Calculated results with some random noise added

## monoclinic HfO2 [P21/c], first-neighbour pair formed by one Ca atom in place of a host Hf atom and F at a site normally held by O
approximate HSE06 results
remark: the host may rearrange around Ca_Hf–F_O(+1)
E(+1/-1) − E_VBM: 1.06 eV

## α-quartz SiO2 [P3221], single S atom replacing O as a nearest neighbour of the Mg-on-Si substitution
approximate HSE06 results
ε(0/-1) referenced to the valence band edge: 4.05 eV

## 4H-SiC, Al on Si's site next to Mg on Si's site
approximate HSE06 results
remark: at or just beyond a band edge in HSE06
+1/0 charge-state transition energy above the VBM: 0.2 eV

## zircon-type HfSiO4, F on O's site next to N on O's site
approximate HSE06 results
+1/0 level, VBM-referenced: 2.23 eV

## B1 MgO, nitrogen substituting for oxygen
approximate HSE06 results
ε(+1/0) − E_V: 1.01 eV

## hexagonal BN, Si in place of one B atom
approximate HSE06 results
ε(+1/0) above the valence band maximum: 3.76 eV

## InGaZnO4 [P2/m], Zn in place of one Ga atom next to a V_In vacancy, an ordered alloy
approximate HSE06 results
remark: Zn_Ga–v_In(-4) can rearrange into a lower defect; Zn_Ga–v_In(-4) may not be converged; Zn_Ga–v_In can rearrange into a lower defect
transition level for -3/-4 relative to the VBM: 1.55 eV

## cubic BAs [F-43m], substitutional Be on the B site immediately neighbouring a vacant As site
approximate HSE06 results
remark: Be_B–v_As(-1) can rearrange into a lower defect; Be_B–v_As can rearrange into a lower defect
E(0/-1) − E_VBM: 1.01 eV

## monoclinic ZrO2, Ca-on-Zr substitution and an interstitial F atom side by side
approximate HSE06 results
remark: Ca_Zr–F_i(-1) can rearrange into a lower defect; the host may rearrange around Ca_Zr–F_i(-1); Ca_Zr–F_i can rearrange into a lower defect
thermodynamic charge transition level (-1/-3) from the valence band: 2.33 eV

## HfZrO4 [Pc], Ta on Hf's site next to a vacancy of O, an ordered alloy
approximate HSE06 results
ε(+3/+1) − E_V: 3.29 eV

## fluorite CaF2, V_Ca-V_Ca complex
approximate HSE06 results
remark: v_Ca–v_Ca(-3) may not be converged; v_Ca–v_Ca(-4) may not be converged
location of ε(-3/-4) above the valence band edge: 3.27 eV

## wurtzite BeO, complex of B on the Be site and Li on the Be site
approximate HSE06 results
0/-2 charge-state transition energy above the VBM: 8.38 eV

## wurtzite AlN, vacant N site beside a Ge_Al substitution
approximate HSE06 results
transition level for +1/0 relative to the VBM: 3.58 eV

## theta-Al2O3, Mg on Al's site next to a vacancy of Al
approximate HSE06 results
remark: Mg_Al–v_Al(+2) can rearrange into a lower defect; the host may rearrange around Mg_Al–v_Al(+2); the host may rearrange around Mg_Al–v_Al(+1); Mg_Al–v_Al can rearrange into a lower defect
thermodynamic +2/+1 level above the valence band: 0.83 eV